Neural-network predictions for possibly hypothetical materials (not simulated directly)

ML-r2SCAN run on Pd5Si3 (space group C2/c), (31-3) surface finished: work function = 4.85 eV
ML-r2SCAN+rVV10 run on Nb3P4 (space group C2) finished: plasma frequency = 2.55 eV
ML-r2SCAN run on amorphous Si67Sc33 oxide (remark: a learned potential made the glass) finished: static dielectric constant = 7.09
ML-r2SCAN run on Na solute in Ir at 400 K finished: free energy of segregation to grain boundaries = -1.01 eV